Estimates for ideal, clean interfaces

[ML-r2SCAN+rVV10] Co(0001) on TaC(001) (rock salt structure) (remark: this method has passed no lab check, and failed one on pairs that react): separation work = 3.2 J/m2
[ML-r2SCAN+rVV10] Ta2B(101) (CuAl2 structure)/Re(0001) interface (remark: this method has passed no lab check, and failed one on pairs that react): separation work = 5.1 J/m2
[ML-r2SCAN+rVV10] TiC(100) on top of AlF3(01-12) (remark: this method failed a lab check: work of separation): ideal work of separation (W_sep) = 0.4 J/m2
[ML-r2SCAN+rVV10] ScSe(100) on top of MnIr(112): ideal work of separation (W_sep) = 2.5 J/m2